Learned estimates of DFT results for known or invented materials (not simulated directly).

Calculations on GaAl4As5 [No. 82] with ML-GW (G₀W₀@r2SCAN) yield an estimated band gap of 2.46 eV.
Calculations on Ge2IrO6 [P-31m] with ML-HSE yield an estimated band gap of 1.14 eV.
With ML-HSE, we obtain for K2YPuS4 [No. 10] an estimated band gap of 2.29 eV.
Calculations on K6Na3YRh3Cl21 [No. 1] with ML-HSE yield an estimated band gap of 3.26 eV.
With ML-HSE, we obtain for AgNbBSe3N [No. 143] an estimated band gap of 1.03 eV.
With ML-HSE, we obtain for Y2CuAgSe3O [No. 35] an estimated band gap of 2.02 eV.
Calculations on KTlIn2Te4 [No. 97] with ML-HSE yield an estimated band gap of 1.66 eV.
Calculations on V5PdPt4 [P4/mmm] with ML-HSE yield an estimated band gap of 0.00 eV.
Calculations on NaSr3Ti5Ta3O21 [No. 36] with ML-HSE yield an estimated band gap of 3.75 eV.
With ML-HSE, we obtain for ZnRh5S8 [No. 5] an estimated band gap of 0.06 eV.
With ML-HSE, we obtain for Mg2Te2O7 [Cm] an estimated band gap of 4.36 eV.
Calculations on CsTlAg2Mn6Te8 [No. 165] with ML-HSE yield an estimated band gap of 1.69 eV.
With ML-HSE, we obtain for Ca2Mg7NiAs9 [R3m] an estimated band gap of 0.00 eV.
Calculations on AlZrF7 [No. 67] with ML-HSE yield an estimated band gap of 8.02 eV.
With ML-GW (G₀W₀@HSE06), we obtain for MgCd2Se3 [No. 9] an estimated band gap of 2.89 eV.
Calculations on Ag2MnP2S6 [C2/c] with ML-HSE yield an estimated band gap of 3.05 eV.